Estimates, from a fitted model

The ML-estimated static dielectric constant of Sr₃Sb₃N₇ is usually quoted as 14.1.
The ML-estimated static dielectric constant of mercury ferrite (HgFe₂O₄) is usually quoted as 15.1.